Predictions of a model fitted to DFT for possibly hypothetical materials (not first-principles results).

With ML-r2SCAN meta-GGA, we obtain for the (001) surface of CsGdZnS3 in Cmcm a γ_surf of 0.40 J/m^2.
Calculations on the (100) surface of SrCaVN3 in P213 with ML-r2SCAN meta-GGA yield a γ_surf of 1.21 J/m^2.
Calculations on the (01-14) Na3HoSb2 surface in P-3m1 with ML-r2SCAN meta-GGA yield a γ_surf of 0.47 J/m^2.
Calculations on the (001) NaIrBi surface in I4/mmm with ML-DFT (PBEsol) yield a γ_surf of 0.23 J/m^2.
With ML-r2SCAN meta-GGA, we obtain for the (10-10) Mg3Pt5P surface in P-62m a γ_surf of 1.33 J/m^2.
With ML-r2SCAN+rVV10, we obtain for the (001) Dy6Ti3InS8 surface in P2_1/m a γ_surf of 0.86 J/m^2.
Calculations on the (210) surface of Mg2Ir5AlB2 in P4/mbm with ML-r2SCAN meta-GGA yield a γ_surf of 2.39 J/m^2.
Calculations on the (211) ZrNi4Sr surface in F-43m with ML-r2SCAN meta-GGA yield a γ_surf of 1.41 J/m^2.